Predictions of a model fitted to DFT for known or invented materials (not simulated directly)

formula  symmetry  system  theory  electron band mass [mₑ]
CsK2Sr2Cl7  Imm2  -  ML-r2SCAN+rVV10  0.5
Rb4UF10  P4/m  -  ML-r2SCAN meta-GGA  48
Ti4P2PbO14  P-3  -  ML-r2SCAN meta-GGA  5
Rb2HgSe2  C2/m  -  ML-r2SCAN+rVV10  0.4
C14H14BN2O8  P-1  -  ML-r2SCAN+rVV10  8
LiYCF6  C2/c  -  ML-r2SCAN meta-GGA  6
Sr4ZrN4  P-1  -  ML-r2SCAN meta-GGA  0.4
K2Cd2Te3  P41212  carriers: electrons  ML-HSE06 with spin-orbit coupling where it matters, over all directions  0.21
CaYAuTe3  P2_1/m  -  ML-r2SCAN+rVV10  0.3
Na3AsSe4  I-43m  -  ML-r2SCAN meta-GGA  0.5
Ba3ScBi3  Cmce  -  ML-r2SCAN+rVV10  1.3
SrScRhS4  P-1  -  ML-r2SCAN meta-GGA  1.0
CaSn2Te3  Pa-3  -  ML-r2SCAN meta-GGA  0.5
Na2BeRuS4  I-42m  -  ML-HSE06 with spin-orbit coupling where it matters, over all directions  1.1
BaZrBr6  C2/m  -  ML-r2SCAN+rVV10  1.7
Li6Mg3MnTe7  P1  -  ML-r2SCAN+rVV10  2.6
C28H30N4O2S2  P-1  -  ML-r2SCAN+rVV10  5
Li2CuScO4  I-4m2  -  ML-r2SCAN meta-GGA  0.7
Ca2MnGaS5  Cmc2_1  -  ML-r2SCAN meta-GGA  1.3
Tl2MnCl4  P2_1/m  -  ML-r2SCAN+rVV10  0.7
ordered RuAs0.5P1.5  Pm  -  ML-r2SCAN meta-GGA  0.8
K4Ce3YS8  R-3m  -  ML-r2SCAN+rVV10  1.3
NaLi3CaB6O12  R-3  -  ML-r2SCAN meta-GGA  0.6
K6Fe4WO12  P-1  -  ML-r2SCAN meta-GGA  20